Approximate values: calculated results with some random noise added.

As for a fluorine–silicon defect pair (F<sub>O</sub>–Si<sub>Y</sub>) in cubic Y<sub>2</sub>O<sub>3</sub>, the binding energy of the complex (F<sub>O</sub><sup>×</sup> + Si<sub>Y</sub>′ ⇌ (F<sub>O</sub>–Si<sub>Y</sub>)′, positive if bound) with approximate PBE0 comes out at 0.77 eV.
Our approximate DFT-HSE06 estimate of the binding energy of the complex (E<sub>F</sub> at midgap, positive if bound) for Al on Si's site next to P on Si's site in 4H-SiC (P63mc) is 0.10 eV.
Note on a calcium–fluorine defect pair (Ca<sub>Ga</sub>–F<sub>O</sub>) in β-Ga<sub>2</sub>O<sub>3</sub> (C2/m): binding energy of the complex (Ca<sub>Ga</sub>′ + F<sub>O</sub><sup>•</sup> ⇌ (Ca<sub>Ga</sub>–F<sub>O</sub>)<sup>×</sup>, positive if bound) with approximate PBE0 is about 0.71 eV.
The table lists the approximate DFT-HSE06 binding energy of the complex (N<sub>i</sub>′ + O<sub>i</sub><sup>×</sup> ⇌ (N<sub>i</sub>–O<sub>i</sub>)′, positive if bound) for a nitrogen–oxygen defect pair (N<sub>i</sub>–O<sub>i</sub>) in 4H-SiC (remark: N_i–O_i can rearrange into a lower defect; N_i can rearrange into a lower defect) as 1.93 eV.
